Machine-learning estimates, not calculations

Hf0.5Zr0.5O2 in hafnia's polar orthorhombic form, with Hf and Zr in alternate (001) planes, Re_Zr-V_Zr complex | ML-estimated HSE06 | fixed-charge binding energy (q = -2) 1.68 eV